Approximate values from a learned model for known or invented materials (not simulated directly):

a-Ge₃₇Sb₃₀S₃₃ | ML-r2SCAN (remark: a learned potential made the glass) | static dielectric constant: 25.3
a-Ba₂₄As₂₀Te₅₆ | ML-r2SCAN (remark: a learned potential made the glass) | static dielectric constant: 22.2
amorphous Si77La23 oxynitride with 33% N | ML-r2SCAN (remark: a learned potential made the glass) | static dielectric constant: 10.3
amorphous 69WO₃·19ZrO₂·9SiO₂·3HfO₂ | ML-r2SCAN (remark: a learned potential made the glass) | static dielectric constant: 10.6
amorphous Ge13Te78S9 | ML-r2SCAN (remark: a learned potential made the glass) | static dielectric constant: 29.4
amorphous 70.8Ta₂O₅·17.9Al₂O₃·11.3ZrO₂ | ML-r2SCAN (remark: a learned potential made the glass) | static dielectric constant: 15.9
a-(SiO₂)₀.₈₈₃(La₂O₃)₀.₁₁₇ | ML-r2SCAN (remark: a learned potential made the glass) | static dielectric constant: 7.26
glassy Si-Y-B-O (cation ratio Si:Y:B = 82:11:7) | ML-r2SCAN (remark: a learned potential made the glass) | static dielectric constant: 4.88
amorphous 47.1ZnO·17.6In₂O₃·20HfO₂·15.3SiO₂ | ML-r2SCAN (remark: a learned potential made the glass) | static dielectric constant: 14.1
amorphous 70.1SiO₂·23.4Al₂O₃·6.5K₂O | ML-r2SCAN (remark: a learned potential made the glass) | static dielectric constant: 5.32
a-(La₂O₃)₀.₇₄(Y₂O₃)₀.₂₆ | ML-r2SCAN (remark: a learned potential made the glass) | static dielectric constant: 24.3
a-(HfO₂)₀.₉₅₃(Ta₂O₅)₀.₀₃₁(Al₂O₃)₀.₀₁₆ | ML-r2SCAN (remark: a learned potential made the glass) | static dielectric constant: 19.1
amorphous 67.4SiO₂·12.4Al₂O₃·20.2ZnO | ML-r2SCAN (remark: a learned potential made the glass) | static dielectric constant: 5.65
amorphous Al58Ge25Si17 oxide | ML-r2SCAN (remark: a learned potential made the glass) | static dielectric constant: 7.6
a-(SiO₂)₀.₈₇(Ta₂O₅)₀.₁₃ | ML-r2SCAN (remark: a learned potential made the glass) | static dielectric constant: 5.68
a-(Al₂O₃)₀.₉₂₃(TiO₂)₀.₀₇₇ | ML-r2SCAN (remark: a learned potential made the glass) | static dielectric constant: 9.0
amorphous Si72Ti17Al11 oxide | ML-r2SCAN (remark: a learned potential made the glass) | static dielectric constant: 5.19
amorphous 56.2La₂O₃·43.8TeO₂ | ML-r2SCAN (remark: a learned potential made the glass) | static dielectric constant: 21.0
amorphous 61Nb₂O₅·39Bi₂O₃ | ML-r2SCAN (remark: a learned potential made the glass) | static dielectric constant: 28.0
a-Co₁₀Si₈₆H₄ (2.191 g/cc) | ML-r2SCAN (remark: a learned potential made the glass) | static dielectric constant: 16.9
amorphous 49SiO₂·25GeO₂·22TiO₂·4BaO | ML-r2SCAN (remark: a learned potential made the glass) | static dielectric constant: 6.55
a-(Al₂O₃)₀.₅₁(Bi₂O₃)₀.₄₉ | ML-r2SCAN (remark: a learned potential made the glass) | static dielectric constant: 16.8
amorphous Zr42La29Hf29 oxide | ML-r2SCAN (remark: a learned potential made the glass) | static dielectric constant: 23.0
amorphous 61.3Al₂O₃·18.9Lu₂O₃·19.8SiO₂ | ML-r2SCAN (remark: a learned potential made the glass) | static dielectric constant: 9.2